compound, space group, functional, remark, result
Ba6Mg2Zr5Se18, P1, ML-r2SCAN+rVV10, -, mean κ_lat at 300 K with no phonon–isotope scattering (r2SCAN phonon BTE) 0.76 W m⁻¹ K⁻¹
monolayer GaTe on CoSi2(111), -, ML-r2SCAN+rVV10 with HSE06 band edges, this method failed a lab check, electron injection barrier 1.27 eV